ML estimates for known or invented materials:

Rb16Th14UBi2S41 (space group P2) | ML-r2SCAN + SOC | valence spin splitting coefficient α 0.0847 eV Å
Ga2GeS (space group I-42d) | ML-r2SCAN + SOC | valence spin splitting coefficient α 0.1692 eV Å
BaNb2O3(AsO4)2 (space group P-1) | ML-r2SCAN + SOC | valence spin splitting coefficient α 0.0000 eV Å
C17Br14ClCoN2Si (space group P-1) | ML-r2SCAN + SOC | valence spin splitting coefficient α 0.0000 eV Å
K4RbNbAu2O6 (space group Amm2) | ML-r2SCAN + SOC | valence spin splitting coefficient α 0.0877 eV Å
CaBiGaS5 (space group C2/c) | ML-r2SCAN + SOC | valence spin splitting coefficient α 0.0000 eV Å
Ba3Tb2Ga2Se4S6 (space group C222) | ML-r2SCAN + SOC | valence spin splitting coefficient α 0.0694 eV Å
CeH6N2OSe (space group P21/c) | ML-r2SCAN + SOC | valence spin splitting coefficient α 0.0000 eV Å
Y3Ag3ZrTe8 (space group R-3m) | ML-r2SCAN + SOC | valence spin splitting coefficient α 0.0000 eV Å
Rb2U3HfO12 (space group R-3m) | ML-r2SCAN + SOC | valence spin splitting coefficient α 0.0000 eV Å
Sr2RaAs2 (space group Ibam) | ML-r2SCAN + SOC | valence spin splitting coefficient α 0.0000 eV Å
FrNH2SO3 (space group P21/c) | ML-r2SCAN + SOC | valence spin splitting coefficient α 0.0000 eV Å
K6MgBr6Cl2 (space group P21/m) | ML-r2SCAN + SOC | valence spin splitting coefficient α 0.0000 eV Å
C12H6N18OCs2 (space group C2/c) | ML-r2SCAN + SOC | valence spin splitting coefficient α 0.0000 eV Å
Tl2HgSrBr4 (space group C2/m) | ML-r2SCAN + SOC | valence spin splitting coefficient α 0.0000 eV Å
Na2NpBr2Cl2 (space group I4/mmm) | ML-r2SCAN + SOC | valence spin splitting coefficient α 0.0000 eV Å